{"compound": "monolayer BiOCl on Sb(0001)", "method": "ML-r2SCAN+rVV10 with HSE06 band edges", "remark": "this method failed a lab check", "Schottky barrier Φn [eV]": -0.04}
{"compound": "ML tin monoxide on an arsenic(011̄2) electrode", "method": "ML-r2SCAN+rVV10 with HSE06 band edges", "remark": "this method failed a lab check", "Schottky barrier Φn [eV]": 2.11}
{"compound": "ML platinum diselenide on a thallium(0001) electrode", "method": "ML-r2SCAN+rVV10 with HSE06 band edges", "remark": "this method failed a lab check", "Schottky barrier Φn [eV]": 0.59}
{"compound": "ML palladium diselenide on a CuZn(110) electrode", "method": "ML-r2SCAN+rVV10 with HSE06 band edges", "remark": "this method failed a lab check", "Schottky barrier Φn [eV]": 0.94}
{"compound": "monolayer ZrS3 on IrO2(110)", "method": "ML-r2SCAN+rVV10 with HSE06 band edges", "remark": "this method failed a lab check", "Schottky barrier Φn [eV]": 0.75}
{"compound": "ML MoSSe (Se side down) on a rhodium(110) electrode", "method": "ML-r2SCAN+rVV10 with HSE06 band edges", "remark": "this method failed a lab check", "Schottky barrier Φn [eV]": 1.00}
{"compound": "ML palladium diselenide on a niobium(100) electrode", "method": "ML-r2SCAN+rVV10 with HSE06 band edges", "remark": "this method failed a lab check", "Schottky barrier Φn [eV]": 1.28}
{"compound": "ML tin disulfide on a nickel ditelluride electrode", "method": "ML-r2SCAN+rVV10 with HSE06 band edges", "remark": "this method failed a lab check", "Schottky barrier Φn [eV]": 0.25}
{"compound": "monolayer ZrS3 on ZrSiS", "method": "ML-r2SCAN+rVV10 with HSE06 band edges", "remark": "this method failed a lab check", "Schottky barrier Φn [eV]": 0.24}
{"compound": "monolayer WSi2N4 on Ru(0001)", "method": "ML-r2SCAN+rVV10 with HSE06 band edges", "remark": "this method failed a lab check", "Schottky barrier Φn [eV]": 0.99}
{"compound": "ML palladium disulfide on a nickel(111) electrode", "method": "ML-r2SCAN+rVV10 with HSE06 band edges", "remark": "this method failed a lab check", "Schottky barrier Φn [eV]": 0.78}
{"compound": "ML tin selenide on a zirconium silicon sulfide electrode", "method": "ML-r2SCAN+rVV10 with HSE06 band edges", "remark": "this method failed a lab check", "Schottky barrier Φn [eV]": 1.33}